Output of a DFT surrogate for materials that may not exist

At the ML-DFT (r2SCAN) level, melt-quenched amorphous niobium silicon oxynitride (Si/(Nb+Si) = 0.45, N/(N+O) = 0.17) (remark: a learned potential made the glass) shows an ε(0) of 12.5.
At the ML-r²SCAN with hybrid band edges level, an amorphous Al0.8Sc0.2O1.5 gate dielectric on Ga2AsP (remark: a learned potential made the glass; this method failed a lab check) shows a CBO (Al0.8Sc0.2O1.5 relative to Ga2AsP) of 1.99 eV.
At the ML model of the study of adsorption in HSE06 (starting from r²SCAN's structures) level, a (100)-oriented surface of Ag3MnSe4 (I-42m) shows a HSE06-calculated hydrogen adsorption energy ΔE_H of -0.11 eV.
At the ML-r²SCAN+rVV10 with HSE06 band edges level, a nitrogen substitutional on sulfur (N_S) in HfP2S6 (Fdd2) (remark: further charges may be stable) shows a transition level ε(0/1-) measured from the VBM of 0.93 eV.
At the ML-r²SCAN with HSE06's shift level, melt-quenched amorphous Ga0.21Sb0.54Te0.25 (remark: a learned potential made the glass; this method failed a lab check) shows an estimated Tauc gap energy E_T of 0.34 eV.
According to ML-r²SCAN and r²SCAN+rVV10, BaLaAgOSe2 (Cmcm) has a high-frequency relative permittivity of 5.97.
At the ML-DFT (r2SCAN) level, ScHf3C2S2 (P3m1) shows a bulk resistivity at room temperature of 20.6 μΩ-cm.
According to ML-DFT (r2SCAN), Sc9Al4Ni6AgSn3 (P4/mmm) has a formation energy per atom of -0.60 eV/atom.